Compound  Symmetry  System  Functional  Remark  Result
MgHgZn2Se4  I-42m  -  ML-r²SCAN+rVV10 and r²SCAN  -  maximum shear piezoelectric charge constant 7.1 pC/N
VRe₂Pd₁₂Pt₄Au₃  Pm, No. 6  -  ML-r2SCAN  -  imaginary part of the interband dielectric function at 1.5 eV 44.1
CoSnTeO₆  P-31c, No. 163  at a temperature of 300 K  ML-r²SCAN+U  -  heat-capacity-weighted relative anharmonic linewidth (% of phonon frequency) 1.24
Ti₃Cd₃In₂  R-3m, No. 166  -  ML-r2SCAN  -  ρ_calc 7.35 g/cm³
PdTeS₄  P2/m, No. 10  -  ML-r²SCAN+rVV10  -  transverse acoustic velocity 2.02 km s⁻¹
Y₂Mg₃Cu₂  C2/m, No. 12  -  ML-r2SCAN  -  elastic modulus c11 78 GPa
INiAu  Pbca  -  ML-r2SCAN  -  cohesive energy 3.13 eV atom⁻¹
Ti₄Co₃CuMo₂  R-3m, No. 166  -  ML-r2SCAN  -  spin polarisation of the current 8 %
BaMnCoAs₂  I-4m2, No. 119  -  ML-r2SCAN  -  maximum plasma frequency 1.25 eV
Hf₃CoAs₂  P-4m2, No. 115  -  ML-r2SCAN  -  elastic modulus c44 69.4 GPa
Fm-3m BaO(100) on F-43m AlP(110)  -  -  ML-r²SCAN+rVV10 with HSE06 band edges  -  conduction band offset (BaO relative to AlP) 0.34 eV
ZrNiGa  P-62c, No. 190  -  ML-r2SCAN  -  spin polarisation of the current 13 %
LuSbO4  I41/a  -  ML-r²SCAN and HSE06  -  frequency ω of the strongest infrared-active mode 574 cm-1
MnCo2Ni9  P4/mmm  -  ML-r2SCAN  -  unscreened Drude plasma energy 6.24 eV
Rb₂Hg₅B₁₂As₂H₁₆  P-1, No. 2  -  ML-r2SCAN  -  m_e* along c 0.63 m_e
Co₃MnSe₄  P-3m1, No. 164  -  ML-r²SCAN+rVV10  probably metallic, and in good metals electrons carry most of the heat  amorphous limit of the lattice thermal conductivity 0.746 W/(m·K)
Tl₂Zn₃S₄  Ibam, No. 72  -  ML-r2SCAN  -  elastic modulus c11 68 GPa
La₂Ni₃AuAl₄  P-4m2, No. 115  -  ML-r2SCAN  -  Im(ε) at 633 nm 15.4
Ti₂OSe₂  I4/mmm, No. 139  -  ML-r2SCAN  -  elastic modulus c66 79.5 GPa
PbTi₂O₆  P-31m, No. 162  -  ML-r2SCAN  -  ω_LO,max at Γ 730 cm-1
Ac3Ta3N8  P4/mbm  -  ML-r2SCAN  -  minimum reflectance of the dip 28.2 %
Ti2WP2  P4/mbm  -  ML-r2SCAN  -  imaginary part of the interband dielectric function at 5 eV 10.9
Ca3Ga2N4  Pnna  -  ML-r2SCAN  -  predicted change in band gap per unit volumetric strain -5.06 eV
Hf₂Si(001) [I4/mcm] on BaO(100) [Fm-3m]  -  -  ML-r²SCAN+rVV10  -  dipole-induced potential shift at the interface 3.67 eV